Estimated by a model fitted to DFT

Q: What does surrogate r2SCAN+rVV10 give for the orthorhombic Ru$_{4}$Si$_{3}$(001)/rhombohedral LaCuO$_{3}$(01-12) interface?
A: The work per unit area to separate the interface into two free surfaces is 4.18 J/m².

Q: What does surrogate r2SCAN+rVV10 give for C2/m NbSb2(001) on Pnma BeAl2O4(100) (remark: this method failed a lab check: work of separation)?
A: The work per unit area to separate the interface into two free surfaces is 1.63 J/m².

Q: What does surrogate r2SCAN+rVV10 give for the SnSe(100) [Pnma]/tetragonal CuBSe$_{2}$(110) interface?
A: The work per unit area to separate the interface into two free surfaces is 0.32 J/m².

Task: estimate the surrogate r2SCAN+rVV10 result for the hexagonal HfB$_{2}$(11-20)/tetragonal Ba$_{2}$OTe(001) interface (remark: this method failed a lab check: work of separation).
Answer: work per unit area to separate the interface into two free surfaces 0.99 J/m²

Task: estimate the surrogate r2SCAN+rVV10 result for I41md TaAs(103) on Cmc21 Rb2Se3(110) (remark: this method failed a lab check: work of separation).
Answer: work per unit area to separate the interface into two free surfaces 0.73 J/m²

Task: estimate the surrogate r2SCAN+rVV10 result for Pm-3m ScPd3(100) on Ibam SiSe2(110) (remark: this method failed a lab check: work of separation).
Answer: work per unit area to separate the interface into two free surfaces 0.99 J/m²

Task: estimate the surrogate r2SCAN+rVV10 result for the bcc Na(110)/cubic LaSn$_{3}$(100) interface.
Answer: work per unit area to separate the interface into two free surfaces 1.11 J/m²

Task: estimate the surrogate r2SCAN+rVV10 result for the fluorite-type NiSi$_{2}$(110)/MAX-phase Ti$_{2}$AlN(0001) interface.
Answer: work per unit area to separate the interface into two free surfaces 4.47 J/m²